Estimates for ideal, clean interfaces

With estimated r²SCAN+rVV10, we obtain for the NaCl-type HgPo(100)/tetragonal Hf2Ge(101) interface a work of separation per unit area of 1.96 J m-2.
With estimated r²SCAN+rVV10, we obtain for the hexagonal Ti(10-10)/cubic ZrRu(100) interface a work of separation per unit area of 5.62 J m-2.
With estimated r²SCAN+rVV10, we obtain for Fm-3m TaC(100) on R-3 ZnPdF6(12-32) (remark: this method failed a lab check: work of separation) a work of separation per unit area of 3.09 J m-2.
Calculations on the tetragonal NbPd3(101)/hexagonal Na3Sb(10-10) interface with estimated r²SCAN+rVV10 (remark: this method failed a lab check: work of separation) yield a work of separation per unit area of 1.55 J m-2.
Calculations on the rhombohedral PdCoO2(0001)/cubic CsCl(100) interface with estimated r²SCAN+rVV10 (remark: this method failed a lab check: work of separation) yield a work of separation per unit area of 0.91 J m-2.
With estimated r²SCAN+rVV10, we obtain for the cubic Cu3TaSe4(110)/orthorhombic Bi2TeO5(100) interface a work of separation per unit area of 0.49 J m-2.
With estimated r²SCAN+rVV10, we obtain for the TiSi2(111) [Fddd]/D019 Ti3Al(10-10) interface a work of separation per unit area of 3.9 J m-2.
Calculations on the orthorhombic Ir2Si(001)/stannite-type Ag2ZnSnS4(103) interface with estimated r²SCAN+rVV10 (remark: this method failed a lab check: work of separation) yield a work of separation per unit area of 2.12 J m-2.
With estimated r²SCAN+rVV10, we obtain for the CsCl-type VTc(111)/cubic ZnTe(111)A interface (remark: this method failed a lab check: work of separation) a work of separation per unit area of 2.52 J m-2.
Calculations on the cubic Nb3Pt(110)/orthorhombic Ca2Ge(011) interface with estimated r²SCAN+rVV10 (remark: this method failed a lab check: work of separation) yield a work of separation per unit area of 2.51 J m-2.
Calculations on the tetragonal TaTe4(100)/fcc Cu(110) interface with estimated r²SCAN+rVV10 yield a work of separation per unit area of 1.34 J m-2.
Calculations on Imm2 Cu2SnTe3(010) on P63mc InN(11-20) with estimated r²SCAN+rVV10 (remark: this method failed a lab check: work of separation) yield a work of separation per unit area of 0.85 J m-2.
Calculations on the cubic LaZn(100)/cubic BaNbO3(100) interface with estimated r²SCAN+rVV10 yield a work of separation per unit area of 2.4 J m-2.
With estimated r²SCAN+rVV10, we obtain for Pm-3m TaIr3(100) on F-43m CdSe(100) (remark: this method failed a lab check: work of separation) a work of separation per unit area of 2.71 J m-2.
With estimated r²SCAN+rVV10, we obtain for Mg(0001) on BaO(110) (rock salt structure) (remark: this method failed a lab check: a work of adhesion's change between two substrates) an interface separation energy of 1.07 J m-2.
With estimated r²SCAN+rVV10, we obtain for the hexagonal YCu5(11-21)/rhombohedral KSmS2(0001) interface (remark: this method failed a lab check: work of separation) a work of separation per unit area of 0.37 J m-2.